ML estimates

crystal; method; remark; work of separation [J/m²]
orthorhombic calcium scandate (001)/hexagonal Zr5Ge3 (10-10) stack; ML-r²SCAN+rVV10; this method failed a lab check; 2.1